Estimated by a model fitted to DFT

| compound | symmetry | system | method | result |
|---|---|---|---|---|
| 4H-SiC | P63mc | Be_C-Sc_Si pair | ML-HSE06 | energy released by the reaction Be_C(+1) + Sc_Si(0) + 2 h⁺ → Be_C–Sc_Si(+3) 2.11 eV |
| monoclinic hafnia | #14 | vanadium interstitial paired with Si on the Hf site | ML-predicted HSE06 hybrid DFT | binding energy (positive if they attract) (between neutral defects) 1.4 eV |